This document contains no calculations or measurements, only machine-learned estimates of what each named method would give. Some random noise has been added.

If you need the relaxed interfacial work of separation for Co2Si-type Ni2Si(210) covered first with F at an areal density of 8.9 nm^-2 and then with Au(111) (remark: this method has passed no lab check, and failed one on pairs that react), estimated r2SCAN+rVV10 gives 0.62 J/m2.
In the case of the P-on-Si substitution at an interface site in the YGe/Si(111) stack (remark: an idealized interface), the segregation energy (energy change on moving the dopant from inside the semiconductor to its most stable interface site) from estimated r2SCAN is -1.3 eV.
Property: impurity-modified work of separation; system: a film of Cu(001) on WC-ended W2C(110) (ζ-Fe2N structure) with a sheet density of 1.1e15 Cl atoms per cm² at the interface (remark: not checked against measurements); estimated r2SCAN value: 1.20 J/m².
Applied to the defect in Si (Fd-3m) made by adding one S atom in an interstitial position to the P4V complex, estimated HSE06 gives the interstitial binding energy (relative to the existing neutral cluster and a distant neutral interstitial, positive if bound) as 1.43 eV.
With estimated r2SCAN, the relaxed work of separation (impurity left on the energetically preferred surface) for a film of Bi(0001) on NiSi(111) (MnP structure) with Cl at a coverage of 0.57 ML at the interface (remark: not checked against measurements) is about 0.2 J/m².
With the estimated r2SCAN functional, the interface segregation energy for Bi occupying one Si site at an interface site in the Nb3Sn/Si(001) stack (remark: an idealized interface) works out to about -1.9 eV.
